# Estimates from a network trained on simulations (not simulated directly)

formula & space group & case & theory & remark & result \\
\hline
In$_{0.3125}$Ga$_{0.6875}$As$_{0.8125}$P$_{0.1875}$/Al$_{0.5}$Ga$_{0.5}$As$_{0.875}$Sb$_{0.125}$ grown on InP(001) & - & - & ML-HSE06+SOC & this method failed a lab check & valence-band offset (In$_{0.3125}$Ga$_{0.6875}$As$_{0.8125}$P$_{0.1875}$ minus Al$_{0.5}$Ga$_{0.5}$As$_{0.875}$Sb$_{0.125}$) 0.04 eV \\
β-Ga$_{1.75}$Al$_{0.25}$O$_3$/β-In$_{0.5}$Al$_{0.5}$GaO$_3$ grown on β-Ga$_2$O$_3$(−201) & - & - & an ML model of a dielectric-dependent hybrid+SOC & this method failed a lab check & valence-band offset (β-Al$_{0.25}$Ga$_{1.75}$O$_3$ minus β-Al$_{0.5}$In$_{0.5}$GaO$_3$) -0.42 eV \\
non-crystalline LaHfScON (16.3 at.% La, 16.3 at.% Hf, 11.5 at.% Sc, 19 at.% O and 36.9 at.% N) & - & - & ML-r²SCAN & a learned potential made the glass & zero-frequency dielectric constant 25.4 \\
CrSiTe$_3$ (2L) & - & - & ML-r2SCAN+rVV10 & this method failed a lab check & separation energy per unit area 0.274 J m-2 \\
monoclinic Cr$_8$CuSe$_{14}$O$_{42}$ & C2/c, No. 15 & - & ML-r²SCAN & - & modulus of rigidity 33.0 GPa \\
rhombohedral rubidium lithium uranium sulfide Rb$_3$LiU$_3$S$_8$ & R-3m, No. 166 & - & ML-r2SCAN+rVV10 & - & effective mass of a hole (m*$_h$) 7.8 m₀ \\
orthorhombic Rb$_2$VAgSO$_3$ & Cmm2, No. 35 & - & ML-r2SCAN+rVV10 & - & modulus of rigidity 12.9 GPa \\
hexagonal Ta$_4$SiC$_2$P & P-6m2, No. 187 & - & ML-r²SCAN & - & bulk modulus 243 GPa \\
triclinic LiBa$_3$SbO$_6$ & P1, No. 1 & - & ML-r²SCAN & - & static dielectric constant ε$_0$ 17.1 \\
orthorhombic Bi$_2$O$_2$(WO$_3$) & Aem2, No. 39 & - & ML-r²SCAN & - & electronic part of the relative permittivity (ε$_{el}$) 8.1 \\
orthorhombic yttrium thulium antimonide Y$_4$TmSb$_5$ & Pmmn, No. 59 & - & ML-r2SCAN+rVV10 & 4f levels left out & predicted band-gap energy 0.00 eV \\
GaSb$_{0.75}$As$_{0.25}$/InP grown on In$_{0.375}$Ga$_{0.625}$As(001) & - & - & ML-HSE06+SOC & this method failed a lab check & valence-band offset (GaAs$_{0.25}$Sb$_{0.75}$ minus InP) 1.11 eV \\
cubic iridium gallium sulfide IrGaS & P2$_1$3, No. 198 & Ir vacancy (VIr) & ML-r2SCAN with HSE06 band edges & further charges may be stable & (+/0) CTL above the VBM 0.48 eV \\
ZrNb3O6 & R-3 & neutral Nb vacancy, Nb-rich & ML-r²SCAN & - & defect formation energy 4.32 eV \\
P4/nmm BiOBr(001) grown on R-3m Cs$_2$O(0001) & - & - & ML-r2SCAN+rVV10 & this method failed a lab check & work of separation per unit area 0.37 J m-2 \\
non-crystalline Ge–Si–Sb–Se–S (28 at.% Ge, 9 at.% Si, 4 at.% Sb, 13 at.% Se and 46 at.% S) & - & - & ML-r2SCAN+D3 & a learned potential made the glass & predicted electronic band gap ignoring tail states 2.01 eV \\